Values estimated by a neural network for possibly hypothetical materials (not first-principles results).

We ran ML-DFT-r2SCAN on Mo2WCo9 (P4/mmm) and found that its largest principal plasma frequency is 3.79 eV. We ran ML-DFT-r2SCAN on YSi4Zr3 (R-3m) and found that its largest principal plasma frequency is 3.59 eV. We ran ML-DFT-r2SCAN on orthorhombic Cu2Sc (Immm, No. 71) and found that its largest principal plasma frequency is 5.73 eV. We ran ML-DFT-r2SCAN on hexagonal CoSbY (P63mc, No. 186) and found that its largest principal plasma frequency is 2.10 eV. We ran ML-DFT-r2SCAN on tetragonal Ag3Ga5La2 (P-4m2, No. 115) and found that its largest principal plasma frequency is 4.68 eV. We ran ML-DFT-r2SCAN on BaRhPdSn2 (I-4m2) and found that its largest principal plasma frequency is 4.67 eV. When rhombohedral Al2Ca3Ni7 (R-3m, No. 166) is calculated with ML-DFT-r2SCAN, the largest principal plasma frequency is 3.60 eV. We ran ML-DFT-r2SCAN on monoclinic Mg7Si2 (C2/m, No. 12) and found that its largest principal plasma frequency is 5.01 eV.